Rough figures, taken from calculations and perturbed at random.

For the C-Al pair (C_{Si}–Al_{Si}) in 4H-SiC, we find the approximate HSE06 pairing energy for E_F = E_v + E_g/2 (energy cost of separating the pair) to be about 0.13 eV.
Based on approximate HSE06, the pairing energy for E_F = E_v + E_g/2 (energy cost of separating the pair) for the H-Cl pair (Hᵢ–Cl_{S}) in tungstenite (WS₂) (P6₃/mmc) is estimated at about 0.2 eV.
Property: pairing energy for Ti_{Hf}⁰ + Fᵢ⁰ ⇌ (Ti_{Hf}-Fᵢ)⁰ (energy cost of separating the pair); system: the F-Ti pair (Fᵢ–Ti_{Hf}) in monoclinic HfO₂ (remark: the host may rearrange around Ti_Hf–F_i(0); Ti_Hf–F_i can rearrange into a lower defect; the host may rearrange around F_i(0); F_i can rearrange into a lower defect); approximate PBE0 value: -0.29 eV.
Approximate r²SCAN predicts the pairing energy for O_{Se}⁰ + Re_{W}⁰ ⇌ (O_{Se}-Re_{W})⁰ (energy cost of separating the pair) for the Re-O pair (Re_{W}–O_{Se}) in 2H-WSe₂ (remark: the donor level of Re_W is probably too deep) to be 0.4 eV.
Using approximate HSE06, we find that the pairing energy for n-type limit, E_F = E_c (energy cost of separating the pair) for a silicon–carbon divacancy (V_{Si}–V_{C}) in 3C-SiC (remark: v_Si can rearrange into a lower defect) is about 3.89 eV.
With exchange and correlation described by approximate HSE06, the pairing energy for n-type limit, E_F = E_c (energy cost of separating the pair) for the C-B pair (C_{Si}–B_{Si}) in 3C-SiC (F-43m) is -0.37 eV.
Result for Li on Zn's site next to interstitial H in wurtzite ZnO (P63mc) (remark: Li_Zn probably holds its hole too weakly here), approximate HSE06 level, pairing energy for E_F = E_v + E_g/2 (energy cost of separating the pair): 0.98 eV.
